Within ML-DFT-r2SCAN, the (110) surface of Co2BaN2 (Cmc21) is found to have an ionization energy of 1.80 eV.

Within ML-r2SCAN and r2SCAN+rVV10, RbGd2TlSe2S2 (C2/m, no. 12) is found to have a low-frequency dielectric constant of 16.5.

Within ML-r2SCAN+rVV10, CsTl2BiS3 (R-3m, no. 166) (at T = 300 K) is found to have a phonon thermal conductivity of the isotopically pure crystal of 0.59 W m⁻¹ K⁻¹.

The (010) surface of ScTaO3S (Pmmm, no. 47) was studied in ML-r2SCAN+rVV10, where its surface energy equals 0.55 J m-2.

Within ML-DFT-r2SCAN, the (001) surface of Li4Mg3Zr3H2N8 (P212121, no. 19) (from the bulk band edges) is found to have an ionization energy of 3.53 eV.

Si (111) with a PtZn overlayer was studied in ML-r2SCAN with HSE06 band edges (remark: this method failed a lab check), where its n-SBH equals 0.69 eV.

the Sn (100)/1L-BiOBr junction was studied in ML-r2SCAN+rVV10, where its work of adhesion W_adh for rigid separation equals 0.28 J m-2.

Ca9Pd (P-3m1) was studied in ML-DFT-r2SCAN, where its formation enthalpy equals -0.13 eV/atom.

Sr4Hf8Zn3Co6N3 (R-3m, no. 166) was studied in ML-DFT-r2SCAN, where its Drude plasma frequency equals 1.83 eV.

Within an ML model of a learned potential, amorphous AlLaScOxNy (Al:La:Sc = 61:32:7, O:N = 62:38) is found to have a density (d) of 4.43 g/cm3.

Within ML-r2SCAN+rVV10, orthorhombic Sb2S3 (100) on cubic ZrMo2 (111) (remark: this method failed a lab check) is found to have an interfacial work of separation of 3.49 J m-2.

amorphous PZrSiOxNy (P:Zr:Si = 77:17:6, O:N = 92:8) was studied in ML-DFT-r2SCAN (remark: a learned potential made the glass), where its static relative permittivity equals 6.45.

Within ML-r2SCAN+rVV10, the (110) surface of Sr3B2N4 (Fd-3m, no. 227) is found to have an ionization energy of 2.89 eV.

Within ML-r2SCAN with HSE06 band edges, an interstitial hydrogen atom (H_{i}) in olivine-type Mg2GeS4 (at the chemical potential limit most favorable to the defect) (remark: further charges may be stable) is found to have a midgap formation energy of 1.45 eV.

Within ML-DFT-HSE06, Ra3Al2Te6 (C2/c) is found to have an estimated energy gap of 2.57 eV.

monoclinic Ir4Si5 (001)/orthorhombic Sr3SiO (010) was studied in ML-r2SCAN+rVV10 with HSE06 band edges (remark: this method failed a lab check), where its n-SBH equals 0.84 eV.